| Formula | Space group | Functional | Result |
|---|---|---|---|
| HgxZn1−xS (x = 0.625)/Zn0.375Cd0.5Mg0.125S heterojunction, coherently strained to (001)-oriented ZnSe | - | ML-HSE06 + spin-orbit coupling | estimated first layer's gap 1.22 eV |
| Ni3V | P6_3/mmc | ML-r²SCAN | spin polarisation at Fermi level 30 % |
| VPd4Sc2Ge | P4/mmm | ML-PBEsol | volume 15.5 Å³/atom |
| In2Y3PC2S6 | P3m1 | ML-r2SCAN shifted to the HSE06 gap | refractive index at 589 nm (across c) 2.86 |
| RhMn8Hf3 | P3m1 | ML-r²SCAN | states at Fermi level 0.65 per eV per atom |
| TlSr2LaSe4 | P2/m | ML-r2SCAN + spin-orbit coupling | conduction spin splitting coefficient α 0.0000 eV Å |
| NiNb4S8 | P-4m2 | ML-r²SCAN | vibrational free energy (1000 K) -290 meV/atom |
| K3RbNa4Sr8Br24 | Cm | ML-r2SCAN+rVV10 | density 3.45 g/cm³ |